# Properties predicted by machine learning for possibly hypothetical materials

Within ML-DFT (r2SCAN), the Si–Th antisite pair in O24Si5ThZn12 (space group P1) (charge: 0) is found to have an E_f (close antisite pair) of 4.30 eV.
Within ML-r2SCAN+rVV10, a film of trigonal La2O3(0001) on Lu2O3(110) (remark: this method failed a lab check) is found to have a W_sep of 1.63 J/m^2.
amorphous SiO2/HfO2 with an oxide layer of 75% Po and 25% Sr was studied in ML-DFT (r2SCAN) (remark: a learned potential made the glass; this method failed a lab check; the HfO2 is largely crystalline), where its ΔVT equals -0.943 V.
Vacancy-mediated O self-diffusion in FeO3Sc (space group P2) (ion charge: -2, path: the easiest) was studied in ML-HSE06 on a learned potential's paths, where its barrier height for migration equals 0.92 eV.
Within ML-DD-r2SCANH with spin-orbit coupling, InGeSe (space group R-3m) is found to have a predicted Eg of 0.81 eV.
Within an ML model of a dielectric-dependent hybrid with spin–orbit coupling, the Ba0.5Ca0.5Hf0.25Sn0.75O3–LaScO3 heterointerface on a (001) PbHfO3 substrate (remark: this method failed a lab check) is found to have a valence band lineup (Ba0.5Ca0.5Hf0.25Sn0.75O3 measured from LaScO3) of -0.64 eV.
Within ML-DFT (r2SCAN), Ge6Ta2W (space group C222) is found to have a free-carrier plasma frequency of 2.86 eV.
Within ML-HSE06 with spin–orbit coupling, the AlGaSb (Al content 18.75%)–InGaAs (In content 18.75%) heterointerface on a (001) InP substrate (remark: this method failed a lab check) is found to have a conduction band lineup (In0.1875Ga0.8125As measured from Al0.1875Ga0.8125Sb) of -0.80 eV.
a film of YBO3(100) on Si(110), fit 2 was studied in ML-r2SCAN+rVV10 (remark: this method failed a lab check), where its W_sep equals 1.43 J/m^2.
Within ML-DFT (r2SCAN), Zr12Ti18Zn2In10Ni15Pt3 (space group R3) is found to have a heat of formation of -0.49 eV per atom.
Within ML-DFT (r2SCAN), Li5InO4 (space group Pmmn) is found to have a valence-band hole effective mass of 3.01 m0.
Cu2GaSe3 (space group Imm2) was studied in ML-DFT (r2SCAN), where its free-carrier plasma frequency equals 3.03 eV.
a-Ga11.8In11.8W8.2Zn3.9O64.2 was studied in ML-DFT (r2SCAN) (remark: a learned potential made the glass), where its total dielectric constant (electronic + ionic) equals 13.2.
Within ML-DFT (r2SCAN), a-SiO2/a-HfO2 (oxide layer: 75% P + 25% Tl) (remark: a learned potential made the glass; this method failed a lab check; the HfO2 is largely crystalline) is found to have a ΔVT of -0.810 V.
Within an ML model of a learned potential, a-Si–Ta–Ga–O–N (23.7 at.% Si, 7.3 at.% Ta, 5.5 at.% Ga, 42.5 at.% O and 20.9 at.% N) is found to have a volumetric mass density of 4.01 g/cc.
Within ML-r2SCAN+rVV10, H5NO7SSe (space group P21) is found to have a valence-band hole effective mass of 11.9 m0.
Within ML-DFT (r2SCAN), a Pd2Ga contact on GaAs(001) is found to have an energy per unit interface area of 0.94 J/m^2.
The (0001) surface plane of S7SeW4 (space group P63mc) was studied in ML-r2SCAN+rVV10, where its specific surface energy equals 0.16 J/m^2.
Within ML-hybrid DFT (HSE06), the (0001) surface plane of gadolinium scandate (space group P63/mmc) (from the bulk band edges) is found to have an ionization potential of 6.66 eV.
a-InAsSe (atomic ratio In:As:Se = 33:23:44) was studied in ML-DFT (r2SCAN) (remark: a learned potential made the glass), where its total dielectric constant (electronic + ionic) equals 18.6.
Within ML-hybrid DFT (HSE06), Cr5Cs3F20Fr2 (space group Pna21) is found to have a high-frequency dielectric constant ε∞ of 2.33.
Within ML-r2SCAN+rVV10, the (11-1) surface of As4O8 (space group C2/c) is found to have an ionization potential of 7.23 eV.
The Te–Be antisite pair in AsBeGaTe (space group R3m) (charge: 0) was studied in ML-r2SCAN+rVV10, where its E_f (close antisite pair) equals 4.89 eV.
platinum disulfide (space group P63mc) was studied in ML-r2SCAN and r2SCAN+rVV10, where its εs equals 13.7.
The Gd–Bi antisite pair in BiGd9O15 (space group P-1) (charge: 0) was studied in ML-DFT (r2SCAN), where its E_f (close antisite pair) equals -0.23 eV.
Within ML-r2SCANh, Ca2Nb2O9Si (space group P21) is found to have an εs of 29.8.
the tetragonal ZrO2(100)/GeS(100) interface was studied in ML-r2SCAN+rVV10 with HSE06 band edges, where its valence band lineup (ZrO2 measured from GeS) equals -2.95 eV.
a-Ge21.7Sc13.9O64.3 was studied in ML-DFT (r2SCAN) (remark: a learned potential made the glass), where its predicted electronic band gap taking tail states into account equals 3.77 eV.
Ac3Li2O12Pd2Pr (space group P21/c) was studied in ML-DFT (r2SCAN) (remark: without LO-TO splitting), where its highest-frequency Γ mode without LO–TO splitting equals 645 cm⁻¹.
CaScY2 (space group Pmc21) was studied in ML-DFT (r2SCAN), where its compression modulus equals 35.0 GPa.
Within ML-DFT (r2SCAN), La4OSn (space group C2/c) is found to have a heat of formation of -1.28 eV per atom.
Within ML-DFT (r2SCAN), the (001) surface of ScZrTiRu3 (space group P4mm) is found to have an electron work function of 2.96 eV.